At the ML-r2SCAN+rVV10 level, K2CsPS4 [I-42m, no. 121] shows a predicted min. direct gap of 3.14 eV. At the ML-HSE level, YRb2Au3N2 [R-3m] shows a predicted min. direct gap of 1.15 eV. According to ML-r²SCAN, La2O2Se [P63/mmc] has a predicted min. direct gap of 2.70 eV. At the ML-HSEsol level, Mg2BN2Cl [C2/c, no. 15] shows a predicted min. direct gap of 4.80 eV. According to ML-HSE, MgBa2S3 [Pnma, no. 62] has a predicted min. direct gap of 3.24 eV. At the ML-HSE level, AuLi2AgDy4Sr4Te6Se6 [Pm, no. 6] (remark: 4f levels left out) shows a predicted min. direct gap of 1.52 eV. At the ML-HSE level, Al6CuO5H4 [P-1, no. 2] shows a predicted min. direct gap of 2.26 eV. At the ML-HSE level, TlPbBr3 [R-3] shows a predicted min. direct gap of 3.67 eV. At the ML-r²SCAN level, Ca2CeH8 [Immm] shows a predicted min. direct gap of 1.41 eV. At the ML-HSE level, Rb3La2GaO6 [C2/m] shows a predicted min. direct gap of 4.38 eV. According to ML-r²SCAN, HfAgLiSe3 [P2_1/m, no. 11] has a predicted min. direct gap of 1.06 eV. According to ML-HSE, Al10C3N6 [R3m, no. 160] has a predicted min. direct gap of 1.56 eV. According to ML-r²SCAN, NaAuH4 [C2/c] has a predicted min. direct gap of 3.63 eV. According to ML-r²SCAN, ordered Rb0.5K0.5OH [I4/m, no. 87] has a predicted min. direct gap of 4.63 eV. According to ML-r2SCAN+rVV10, Bi3Al6Se3O22 [P-1, no. 2] has a predicted min. direct gap of 1.41 eV. According to ML-HSE, SrCa2O4 [P4/mnc] has a predicted min. direct gap of 4.64 eV. At the ML-r2SCAN+rVV10 level, Cd3MgCsAs3 [Pmm2, no. 25] shows a predicted min. direct gap of 0.63 eV. According to ML-HSE, CsFeYP2O8(OH) [P21/c] has a predicted min. direct gap of 3.94 eV. According to ML-HSE, NaErO2 [R-3m, no. 166] (remark: 4f levels left out) has a predicted min. direct gap of 5.99 eV. At the ML-r²SCAN level, AmBiMg2O6 [P2_1/c, no. 14] shows a predicted min. direct gap of 0.71 eV. At the ML-r2SCAN+rVV10 level, GaCu2SbTe4 [Pmn2_1, no. 31] shows a predicted min. direct gap of 0.46 eV. At the ML-HSE level, ZrBe6S8 [P-3m1, no. 164] shows a predicted min. direct gap of 2.11 eV. According to ML-r2SCAN+rVV10, CsZnSb [Pnma, no. 62] has a predicted min. direct gap of 1.26 eV. At the ML-r2SCAN+rVV10 level, K2AgCsOBr2 [I4mm, no. 107] shows a predicted min. direct gap of 2.20 eV. At the ML-r2SCAN+rVV10 level, ThGaTlCl6 [P2_1, no. 4] shows a predicted min. direct gap of 3.81 eV. According to ML-r2SCAN+U, Co2CdF6 [P4_2/mnm, no. 136] has a predicted min. direct gap of 3.11 eV. According to ML-r²SCAN, MgSrOTe [P4_2/mcm, no. 132] has a predicted min. direct gap of 2.43 eV. At the ML-r²SCAN level, BiY6DyO12 [P4/n, no. 85] (remark: 4f levels left out) shows a predicted min. direct gap of 3.23 eV. At the ML-r²SCAN level, Nb3LaO9 [C2/m, no. 12] shows a predicted min. direct gap of 2.44 eV. According to ML-r2SCAN+U, BiRu3Ga4O12 [Im-3] has a predicted min. direct gap of 0.47 eV. According to ML-HSE, Sn2MnZrGe2O12 [P2/c, no. 13] has a predicted min. direct gap of 3.30 eV. According to ML-HSE, NaSbO2 [C2/m, no. 12] has a predicted min. direct gap of 3.00 eV.